Estimates, from a fitted model

For each compound: ML-estimated thermal conductivity κ [W/(m K)]; ML-estimated enthalpy of formation [eV atom⁻¹]
CdAlPSe, 6.4 -0.74
NiH4Br2O2, 2.07 -0.94
EuSbSe2O, 1.22 -1.60
rubidium calcium iodide (Rb3CaI5), 0.73 -1.78
rubidium silver bismuth chloride (Rb2AgBiCl6), 0.433 -1.48
zirconium selenide (ZrSe), 6.3 -1.45
SrSe3, 1.16 -1.15
As4PtSi3, 6.5 -0.28